Crystal  Symmetry  Theory  Remark  Result
c-BN(001) with a Gd3Si5 overlayer  -  ML-r²SCAN with HSE06 band edges  this method failed a lab check; 4f levels left out  n-type Schottky barrier height 3.37 eV
Fe2Be3Si  P3m1  ML-DFT-r2SCAN  -  electron-phonon resistivity at 300 K 36.3 μΩ-cm